{"compound": "AgMoWO6", "space_group": "P-31c, trigonal", "method": "ML-r2SCAN and HSE06", "high-frequency relative permittivity": 5.70}
{"compound": "La3O4", "space_group": "C2/m, monoclinic", "method": "ML-r2SCANh", "high-frequency relative permittivity": 5.15}
{"compound": "Mn2CsF3", "space_group": "Imma, orthorhombic", "method": "ML-HSE06", "high-frequency relative permittivity": 2.80}
{"compound": "Ba3Ca5La2Sn2Sb5", "space_group": "P-1", "method": "ML-r2SCAN", "high-frequency relative permittivity": 12.0}
{"compound": "YScAlBO6", "space_group": "P-1, triclinic", "method": "ML-r2SCAN", "optical dielectric constant calculated with r2SCAN": 3.70}
{"compound": "LiAlSiO4·Tl2O", "space_group": "Pna2_1, orthorhombic", "method": "ML-r2SCAN", "high-frequency relative permittivity": 3.80}
{"compound": "CdBeTe2", "space_group": "Pna2_1, orthorhombic", "method": "ML-r2SCAN", "high-frequency relative permittivity": 7.25}
{"compound": "Zn3SbO4(BO3)", "space_group": "P-1", "method": "ML-r2SCAN", "optical dielectric constant calculated with r2SCAN": 3.65}
{"compound": "SrTe4O10", "space_group": "P-1, triclinic", "method": "ML-HSE06", "high-frequency relative permittivity": 4.13}
{"compound": "Na6CoF8", "space_group": "P4/m, tetragonal", "method": "ML-HSE06", "high-frequency relative permittivity": 1.92}
{"compound": "MnAl2TeS3", "space_group": "P21", "method": "ML-r2SCAN and HSE06", "high-frequency relative permittivity": 5.05}
{"compound": "SrPa2S6", "space_group": "P-31m, trigonal", "method": "ML-HSE06", "high-frequency relative permittivity": 5.44}